{"compound": "TlS3Br", "space_group": "Pmna, No. 53", "method": "ML-r2SCAN meta-GGA", "electron effective mass m* [m0]": 1.41}
{"compound": "KLiCe2S4", "space_group": "Imma, No. 74", "method": "ML-r2SCAN meta-GGA", "electron effective mass m* [m0]": 1.56}
{"compound": "K2AsTe3", "space_group": "P21/c", "method": "ML-r2SCAN+rVV10", "electron effective mass m* [m0]": 0.70}
{"compound": "KBaH24C18I5", "space_group": "P4bm, No. 100", "method": "ML-r2SCAN+rVV10", "electron effective mass m* [m0]": 1.76}
{"compound": "K5Li5V8O24F2", "space_group": "P21/c", "method": "ML-r2SCAN+rVV10", "electron effective mass m* [m0]": 19.4}
{"compound": "KLiCuPO4", "space_group": "P32", "method": "ML-r2SCAN meta-GGA", "electron effective mass m* [m0]": 0.79}
{"compound": "GdY3O4Cl4", "space_group": "Pmm2, No. 25", "method": "ML-r2SCAN+rVV10", "electron effective mass m* [m0]": 3.7}
{"compound": "Tl3CaBe2Cl9", "space_group": "P-3m1", "method": "ML-r2SCAN+U+rVV10", "electron effective mass m* [m0]": 0.70}
{"compound": "LiWO2F3", "space_group": "Imma, No. 74", "method": "ML-r2SCAN meta-GGA", "electron effective mass m* [m0]": 3.5}
{"compound": "CuGeP2S6", "space_group": "Cc, No. 9", "method": "ML-r2SCAN+rVV10", "electron effective mass m* [m0]": 3.7}
{"compound": "LaLuWO6", "space_group": "Immm, No. 71", "method": "ML-r2SCAN meta-GGA", "electron effective mass m* [m0]": 2.03}
{"compound": "C20H20N6O8Ba", "space_group": "P-1", "method": "ML-r2SCAN+rVV10", "electron effective mass m* [m0]": 10.9}
{"compound": "CsCdGaAs2", "space_group": "P4/nmm", "method": "ML-r2SCAN+rVV10", "electron effective mass m* [m0]": 0.201}
{"compound": "KSb5S8", "space_group": "Pc, No. 7", "method": "ML-r2SCAN+rVV10", "electron effective mass m* [m0]": 0.84}
{"compound": "BaLa2I8", "space_group": "C2/m, No. 12", "method": "ML-r2SCAN meta-GGA", "electron effective mass m* [m0]": 2.36}
{"compound": "SrCo2O4", "space_group": "Pmmn", "method": "ML-r2SCAN+U", "electron effective mass m* [m0]": 1.39}
{"compound": "Eu5(PO4)3Br", "space_group": "P63/m", "method": "ML-r2SCAN meta-GGA", "electron effective mass m* [m0]": 0.53}
{"compound": "BaHgZnF6", "space_group": "P312, No. 149", "method": "ML-r2SCAN meta-GGA", "electron effective mass m* [m0]": 0.69}
{"compound": "C13H13ClN2O4", "space_group": "P-1, No. 2", "method": "ML-r2SCAN+rVV10", "electron effective mass m* [m0]": 8.1}
{"compound": "MnSc2TeO8", "space_group": "Amm2, No. 38", "method": "ML-r2SCAN+U", "electron effective mass m* [m0]": 2.8}
{"compound": "BaPt2O5", "space_group": "P-6m2", "method": "ML-r2SCAN meta-GGA", "electron effective mass m* [m0]": 2.34}
{"compound": "IrMoS4", "space_group": "Cm, No. 8", "method": "ML-r2SCAN+rVV10", "electron effective mass m* [m0]": 2.03}
{"compound": "Na4La3CeS8", "space_group": "R-3m, No. 166", "method": "ML-r2SCAN+rVV10", "electron effective mass m* [m0]": 1.56}
{"compound": "CsAlTiO4", "space_group": "Pna21, No. 33", "method": "ML-r2SCAN meta-GGA", "electron effective mass m* [m0]": 7.8}
{"compound": "CaMgBe2Cd2H12", "space_group": "C2/c, No. 15", "method": "ML-r2SCAN+rVV10", "electron effective mass m* [m0]": 0.63}
{"compound": "Te5H5ClCuN3O2", "space_group": "P21/c", "method": "ML-r2SCAN+rVV10", "electron effective mass m* [m0]": 1.02}
{"compound": "Sr2BiGaO5", "space_group": "Cmc21, No. 36", "method": "ML-r2SCAN meta-GGA", "electron effective mass m* [m0]": 0.65}
{"compound": "MgSiAsP", "space_group": "I212121, No. 24", "method": "ML-r2SCAN, without spin-orbit coupling, over all directions", "electron effective mass m* [m0]": 0.34}
{"compound": "C3H10NBr", "space_group": "P21/m", "method": "ML-r2SCAN+rVV10", "electron effective mass m* [m0]": 0.85}
{"compound": "VAsO4", "space_group": "Cmcm, No. 63", "method": "ML-r2SCAN meta-GGA", "electron effective mass m* [m0]": 3.5}
{"compound": "BaCuPTe4", "space_group": "I-4, No. 82", "method": "ML-r2SCAN+rVV10", "electron effective mass m* [m0]": 0.64}
{"compound": "KAgBeS2", "space_group": "P2/c, No. 13", "method": "ML-r2SCAN+rVV10", "electron effective mass m* [m0]": 0.49}